Surrogate-model predictions

surrogate HSE06 gives a Fe_Cd substitution beside F on the Te site in zinc-blende CdTe in F-43m a pair binding energy at total charge +1 of 0.27 eV.
ML-HSE06 predicts that a single F interstitial and Hf substituting for Ga on neighbouring sites in wurtzite GaN has a binding energy of the +2 complex of 0.01 eV.
ML-predicted HSE06 predicts that the In_B-K_i complex in cubic BN has a binding energy when E_F lies at the conduction band's bottom of 0.45 eV.
ML-estimated HSE06 predicts that an interstitial Cu atom directly beside one Ti atom in place of a host Hf atom in HfO2 in Pca21 has an energy released by the reaction Ti_Hf(-2) + Cu_i(-1) → Ti_Hf–Cu_i(-3) of 0.23 eV.
estimated HSE06 predicts that an empty Si lattice site immediately neighbouring Cr at an interstitial site in 4H-SiC (remark: shallow levels aren't counted) has a ε(+1/0) − E_V of 0.91 eV.
surrogate HSE06 predicts that a complex of a Si atom occupying an O site and a Ti atom occupying a Ga site in β-Ga2O3 has a binding energy when E_F lies at the host's own trapped hole's level of -1.19 eV.
ML-predicted HSE06 gives arsenic replacing a boron atom paired with a nitrogen atom occupying an arsenic site in zinc-blende BAs a binding energy with the Fermi level at the valence band's top of 0.65 eV.
ML-HSE06 predicts that the first-neighbour pair formed by the P_Se substitutional defect and the K interstitial in zinc-blende ZnSe in F-43m has a reaction energy gain for P_Se(-1) + K_i(+1) → P_Se–K_i(0) of 0.61 eV.